Estimates, from a fitted model

# ML-estimated work function [electron volts]; ML-estimated enthalpy of formation ΔH_f [eV/atom]
La0.5Sr0.5B6: 2.63 -0.47
Cl17Eu9Sb3Se2: 4.11 -2.26
Rb1.7K0.3S: 2.65 -1.27
Ni2CsTe3: 2.77 -0.49
Pr0.9Er0.1B5.87: 3.11 -0.49
hexagonal NdSCl (space group #186): 4.76 -2.54
Pt2Cu: 5.45 -0.07
LaCO3: 4.02 -2.78
Os2RbP2: 1.16 -0.45
Rh0.8Ir0.2: 5.29 0.00
Y0.1Pr0.9B6.2: 3.13 -0.49
Ca3MnO: 2.87 -1.26
ZnCs6Se2Br12Cl4: 5.01 -1.32
TlAg2BiSe6: 5.30 -0.21
CoC12: 4.84 0.20
TlBi0.25Sb0.75Te2: 4.77 -0.23
Ag5C4SIN2 (space group Pbca): 4.88 0.27
ErEu2Cl7: 4.06 -2.69
Mo3S: 4.27 -0.27
SnK4Se3: 3.32 -1.12
InYBa2S5: 4.45 -1.99
LaB5.5084Ga0.3516: 2.94 -0.53
Hf0.99Zr0.01CuGe2: 4.63 -0.46
Ba0.55Sr0.45Si2: 3.15 -0.46
KZr3: 2.83 0.05
GaLa3Se6: 4.62 -1.91
cubic La0.9Sr0.1B6 (space group #221): 2.65 -0.53
Mn2Cs6Se5: 2.88 -1.29
K2TeF6: 5.10 -2.59
AuZnRbCl6: 5.94 -1.11
orthorhombic NbS5 (space group #63): 4.79 -0.60
Fe2Mg3Li2As4: 3.41 -0.59